## crystalline Cd gate electrode on a-HfO$_2$
ML-r2SCAN results
remark: a learned potential made the glass; this method failed a lab check
effective work function: 4.0 eV

## crystalline Hf3Ni on amorphous ZrO2
ML-r2SCAN results
remark: a learned potential made the glass; this method failed a lab check
effective work function: 3.6 eV

## crystalline Mo$_3$ZrC$_4$ gate electrode on a-Al$_2$O$_3$, with 4.5 interfacial O atoms per nm²
ML-r2SCAN results
remark: a learned potential made the glass; this method failed a lab check
effective work function: 4.3 eV

## crystalline W$_3$ZrC$_4$ gate electrode on a-HfSiO$_4$, with 4.5 interfacial O atoms per nm²
ML-r2SCAN results
remark: a learned potential made the glass; this method failed a lab check
effective work function: 4.3 eV

## MgZr on amorphous ZrO2
ML-r2SCAN results
remark: a learned potential made the glass; this method failed a lab check
effective work function: 3.6 eV

## crystalline Ti3MoN4 on amorphous HfO2
ML-r2SCAN results
remark: a learned potential made the glass; this method failed a lab check
effective work function: 3.8 eV

## NiSi$_3$ gate electrode on a-ZrO$_2$
ML-r2SCAN results
remark: a learned potential made the glass; this method failed a lab check
effective work function: 3.9 eV

## NbSi gate electrode on a-ZrO$_2$
ML-r2SCAN results
remark: a learned potential made the glass; this method failed a lab check
effective work function: 4.0 eV

## AlIn gate electrode on a-ZrO$_2$
ML-r2SCAN results
remark: a learned potential made the glass; this method failed a lab check
effective work function: 3.7 eV

## W$_3$Cd gate electrode on a-ZrO$_2$
ML-r2SCAN results
remark: a learned potential made the glass; this method failed a lab check
effective work function: 4.0 eV

## crystalline NbTiC$_2$ gate electrode on a-ZrO$_2$
ML-r2SCAN results
remark: a learned potential made the glass; this method failed a lab check
effective work function: 4.1 eV

## ZrY gate electrode on a-HfO$_2$
ML-r2SCAN results
remark: a learned potential made the glass; this method failed a lab check
effective work function: 3.3 eV

## Re$_3$Ag gate electrode on a-ZrO$_2$
ML-r2SCAN results
remark: a learned potential made the glass; this method failed a lab check
effective work function: 4.1 eV

## CaTi gate electrode on a-Al$_2$O$_3$
ML-r2SCAN results
remark: a learned potential made the glass; this method failed a lab check
effective work function: 3.3 eV

## largely disordered Tl$_3$Hf gate electrode on a-ZrO$_2$
ML-r2SCAN results
remark: a learned potential made the glass; this method failed a lab check
effective work function: 3.6 eV

## crystalline Hf$_3$ZrC$_4$ gate electrode on a-Al$_2$O$_3$
ML-r2SCAN results
remark: a learned potential made the glass; this method failed a lab check
effective work function: 4.6 eV

## ReZr gate electrode on a-HfO$_2$, with 2 interfacial O atoms per nm²
ML-r2SCAN results
remark: a learned potential made the glass; this method failed a lab check
effective work function: 3.6 eV

## crystalline Hf$_3$V gate electrode on a-HfO$_2$, with 2 interfacial O atoms per nm²
ML-r2SCAN results
remark: a learned potential made the glass; this method failed a lab check
effective work function: 3.6 eV

## crystalline MoTiC$_2$ gate electrode on a-ZrO$_2$
ML-r2SCAN results
remark: a learned potential made the glass; this method failed a lab check
effective work function: 4.2 eV

## Hf3Zr on amorphous Al2O3 with 2 O/nm² between them
ML-r2SCAN results
remark: a learned potential made the glass; this method failed a lab check
effective work function: 3.7 eV

## Pd$_3$Cr gate electrode on a-HfO$_2$
ML-r2SCAN results
remark: a learned potential made the glass; this method failed a lab check
effective work function: 4.6 eV

## Cu$_3$Ru gate electrode on a-Al$_2$O$_3$
ML-r2SCAN results
remark: a learned potential made the glass; this method failed a lab check
effective work function: 4.1 eV

## crystalline IrMo gate electrode on a-HfO$_2$, with 4.5 interfacial O atoms per nm²
ML-r2SCAN results
remark: a learned potential made the glass; this method failed a lab check
effective work function: 4.9 eV

## crystalline ZrC gate electrode on a-Al$_2$O$_3$
ML-r2SCAN results
remark: a learned potential made the glass; this method failed a lab check
effective work function: 4.3 eV